Learned estimates of DFT results for materials that may not exist (not simulated directly):

[ML-DFT-r2SCAN] Hf/O-terminated diamond(110): interface energy = -4.92 J/m²
[ML-DFT-r2SCAN] AuGa2 on ZnSe(110): interface energy = 0.65 J/m²
[ML-DFT-r2SCAN] Ti2AlN/AlN(0001): interface energy = -0.46 J/m²
[ML-DFT-r2SCAN] NbC/BAs(001): interface energy = 1.08 J/m²
[ML-DFT-r2SCAN] V/In2AsP(110): interface energy = -0.19 J/m²
[ML-DFT-r2SCAN] YGe on 6H-SiC(0001): interface energy = 1.85 J/m²
[ML-DFT-r2SCAN] Hf4CuSi4 on GaN(10-10): interface energy = 0.67 J/m²
[ML-DFT-r2SCAN] ScZn12/6H-SiC(000-1): interface energy = 1.76 J/m²
[ML-DFT-r2SCAN] Sc3In/GaN(10-10): interface energy = -2.65 J/m²
[ML-DFT-r2SCAN] HfRh3/CdZnTe2(110): interface energy = 0.73 J/m²
[ML-DFT-r2SCAN] Zr3Cu4Si2/β-Ga2O3(001): interface energy = -1.72 J/m²
[ML-DFT-r2SCAN] Sc5Si3 on Si(111), with segregated Cl: interface energy = -0.07 J/m²